Surrogate-model predictions

Crystal & Symmetry & System & Theory & Remark & Result \\
\hline
monoclinic zirconia & - & C_i-Ti_Zr associate & surrogate HSE06 & shallow levels aren't counted & (2+/4+) level relative to the valence band maximum 2.78 eV \\
4H-silicon carbide & - & Cl_Si-B_C associate & ML-estimated HSE06 & shallow levels aren't counted & (+/2+) level relative to the valence band maximum 1.43 eV \\
theta-alumina & C2/m, No. 12 & Cu_i-F_O associate & ML-predicted HSE06 & shallow levels aren't counted & (2+/3+) level relative to the valence band maximum 1.54 eV \\
bixbyite In2O3 & Ia-3 & Mo on In's site next to interstitial C & ML-HSE06 & shallow levels aren't counted & (+/2+) level relative to the valence band maximum 1.92 eV \\
polar orthorhombic hafnium oxide & Pca2_1, No. 29 & N_i-Sn_Hf associate & ML-HSE06 & shallow levels aren't counted & (2+/3+) level relative to the valence band maximum 1.37 eV \\
alpha-quartz silica & P3_221, No. 154 & Fe_i-Sn_Si associate & estimated HSE06 & shallow levels aren't counted & (-/0) level relative to the valence band maximum 6.52 eV \\
zircon-type hafnium silicate & - & Na_i-K_i associate & estimated HSE06 & shallow levels aren't counted & (2-/0) level relative to the valence band maximum 6.46 eV \\